Estimates for ideal, clean interfaces

| Crystal | Method | Remark | Work of separation [J/m²] |
|---|---|---|---|
| YSi2(10-10) (P6/mmm) on an AlO2H(100) (Pnma) substrate | ML-r²SCAN+rVV10 | this method failed a lab check: work of separation | 0.31 |
| Sn(100) coating on N-ended TaN(10−12) (tungsten carbide structure) | ML-r²SCAN+rVV10 | this method has passed no lab check, and failed one on pairs that react | 1.24 |
| Pt(111) (Fm-3m) on a Ru7B3(10-10) (P63mc) substrate | ML-r²SCAN+rVV10 | - | 4.17 |
| I4/mcm Nb5Si3(101) on Pm-3m Pd3Sn(111) | ML-r²SCAN+rVV10 | - | 3.31 |
| TbTe(100) (Fm-3m) on an YGa2(0001) (P6/mmm) substrate | ML-r²SCAN+rVV10 | - | 1.52 |
| Pnma Nb2C(011) on R-3m Pt2Te3(0001) | ML-r²SCAN+rVV10 | - | 1.43 |
| ZrTe(11-20) (P-6m2) on a Na3P(0001) (P63/mmc) substrate | ML-r²SCAN+rVV10 | this method failed a lab check: work of separation | 0.88 |
| In(001) (I4/mmm) on a Mn2Au(110) (I4/mmm) substrate | ML-r²SCAN+rVV10 | - | 1.68 |